Estimates, from a fitted model

# ML-estimated bulk modulus [GPa]
Hf2Mo 130
FeH6O6Si 68
FeIrMnO7Sr2 146
AsCTa2 258
LaO 129
Rb(PO)2 19.8
Al6Co 106
GdO12Y7 146
monoclinic FeO6Si2Sr [C2/c, No. 15] 109
WO0.02B1.98 351
CaCu4Eu2Mn2Sb6 53
Ga2Mo 148
BiDyO5Sn 125
hexagonal DyNi4Si [P6/mmm, No. 191] 155
orthorhombic NiSi2Ta [Cmcm, No. 63] 193
C2PrRu 165
AsOs2 273
Nd6W10O39 66
La3GaO6 125
Rb7Se 3.46
ClCu2ErO21P6 49.5
Lu2O7Ru2 207
B2BaC2 96
MnAs2HO7 55
NaZr3 60